# Predictions of a model fitted to DFT for possibly hypothetical materials

With an ML model of the study of adsorption in HSE06 (starting from r²SCAN's structures), we obtain for the FeScGaAlN4(10-10) surface (P-3m1, No. 164) a F adsorption energy (HSE06) of -0.62 eV.
With ML-r²SCAN+D3, we obtain for melt-quenched amorphous Te0.64Ga0.15Ge0.11Si0.1 (remark: a learned potential made the glass) an energy of formation of -0.07 eV/atom.
With ML-r2SCAN meta-GGA, we obtain for Nd2TiNi2 (P4/mbm) an unscreened plasma frequency of 2.47 eV.
Calculations on SrCdZn2S4 (I-42m, No. 121) with ML-r²SCAN+rVV10 (remark: without LO-TO splitting) yield a highest phonon wavenumber at q = 0 (without LO–TO splitting) of 327 cm^-1.
Calculations on the Ge–Pd exchange defect in Pd7SnGe2 (I4/mmm, No. 139) (charge: 0) with ML-r2SCAN meta-GGA yield a formation energy of a close antisite pair of 1.84 eV.
Calculations on CuAuVO5 (P-1) with ML-r²SCAN+U and HSE06 yield a static εr of 8.3.
Calculations on Y4C2SeS (P-6m2, No. 187) with ML-r2SCAN meta-GGA yield a formation energy of -1.48 eV/atom.
With ML-r²SCAN+rVV10, we obtain for KAl4Bi2As3 (P21, No. 4) an effective mass of electrons of 0.33 m₀.
With ML-r2SCAN meta-GGA, we obtain for crystalline Pt3W on amorphous ZrO2 (remark: a learned potential made the glass; this method failed a lab check) an EWF of 4.71 eV.
Calculations on melt-quenched amorphous Si0.87La0.08Y0.05O1.94 with an ML model of a learned potential yield a ρ_mass of 2.63 g/cc.
Calculations on Mo3Ga on a H-terminated diamond(110) substrate with ML-r²SCAN with HSE06 band edges (remark: this method failed a lab check) yield an Ec − EF at the interface of 4.91 eV.
With ML-r2SCAN meta-GGA, we obtain for Zn2Ir3Al5 (C2/c, No. 15) an unscreened plasma frequency of 3.32 eV.